{"compound": "Gd on O-terminated diamond(001)", "method": "ML-r2SCAN with HSE06 band edges", "remark": "this method failed a lab check; 4f levels left out", "electron barrier [eV]": 3.78}
{"compound": "K/InAlP2(001) interface", "method": "ML-r2SCAN with HSE06 band edges", "remark": "this method failed a lab check", "electron barrier [eV]": 1.19}
{"compound": "Nb3Ga/GaN(10-10) interface", "method": "ML-r2SCAN with HSE06 band edges", "remark": "this method failed a lab check", "electron barrier [eV]": 0.88}
{"compound": "CoSi2/ZnO(10-10) interface", "method": "ML-r2SCAN with HSE06 band edges", "remark": "this method failed a lab check", "electron barrier [eV]": -0.15}
{"compound": "NbCrN on AlGaN2(0001)", "method": "ML-r2SCAN with HSE06 band edges", "remark": "this method failed a lab check", "electron barrier [eV]": 1.41}
{"compound": "Cr3Ge on H-terminated diamond(110)", "method": "ML-r2SCAN with HSE06 band edges", "remark": "this method failed a lab check", "electron barrier [eV]": 4.91}
{"compound": "PtSn on ZnTe(001)", "method": "ML-r2SCAN with HSE06 band edges", "remark": "this method failed a lab check", "electron barrier [eV]": 1.24}
{"compound": "TaRu/AlGaN2(0001) interface", "method": "ML-r2SCAN with HSE06 band edges", "remark": "this method failed a lab check", "electron barrier [eV]": 1.52}
{"compound": "CoGa3/c-BN(001) interface", "method": "ML-r2SCAN with HSE06 band edges", "remark": "this method failed a lab check", "electron barrier [eV]": 3.19}
{"compound": "CuAl2/Ge(001) interface", "method": "ML-r2SCAN with HSE06 band edges", "remark": "this method failed a lab check", "electron barrier [eV]": 0.57}
{"compound": "NbH2/H-terminated diamond(110) interface", "method": "ML-r2SCAN with HSE06 band edges", "remark": "this method failed a lab check", "electron barrier [eV]": 4.91}
{"compound": "Mo2C/InAs(001) interface", "method": "ML-r2SCAN with HSE06 band edges", "remark": "this method failed a lab check", "electron barrier [eV]": -0.43}
{"compound": "ReB2 on 4H-SiC(000-1)", "method": "ML-r2SCAN with HSE06 band edges", "remark": "this method failed a lab check", "electron barrier [eV]": 1.07}
{"compound": "Zr2Pd/4H-SiC(0001) interface", "method": "ML-r2SCAN with HSE06 band edges", "remark": "this method failed a lab check", "electron barrier [eV]": 1.12}
{"compound": "Zr3Ga2/InAs(001) interface", "method": "ML-r2SCAN with HSE06 band edges", "remark": "this method failed a lab check", "electron barrier [eV]": -0.42}
{"compound": "La3S4/Si(110) interface, with segregated Ba", "method": "ML-r2SCAN with HSE06 band edges", "remark": "this method failed a lab check", "electron barrier [eV]": 0.42}
{"compound": "MgAg/GaSb(001) interface", "method": "ML-r2SCAN with HSE06 band edges", "remark": "this method failed a lab check", "electron barrier [eV]": 0.25}
{"compound": "NbS on ZnSe(001)", "method": "ML-r2SCAN with HSE06 band edges", "remark": "this method failed a lab check", "electron barrier [eV]": 1.27}
{"compound": "Mo3Os/GaN(000-1) interface", "method": "ML-r2SCAN with HSE06 band edges", "remark": "this method failed a lab check", "electron barrier [eV]": 1.03}
{"compound": "PtZn/3C-SiC(110) interface", "method": "ML-r2SCAN with HSE06 band edges", "remark": "this method failed a lab check", "electron barrier [eV]": 0.71}
{"compound": "Er5Si3 on Si(001), with segregated Sb", "method": "ML-r2SCAN with HSE06 band edges", "remark": "this method failed a lab check; 4f levels left out", "electron barrier [eV]": 0.24}
{"compound": "HfNi2Ga/CdTe(001) interface", "method": "ML-r2SCAN with HSE06 band edges", "remark": "this method failed a lab check", "electron barrier [eV]": 0.35}
{"compound": "ErH2/InAs(110) interface", "method": "ML-r2SCAN with HSE06 band edges", "remark": "this method failed a lab check; 4f levels left out", "electron barrier [eV]": -0.59}
{"compound": "YPt3/c-BN(001) interface", "method": "ML-r2SCAN with HSE06 band edges", "remark": "this method failed a lab check", "electron barrier [eV]": 3.89}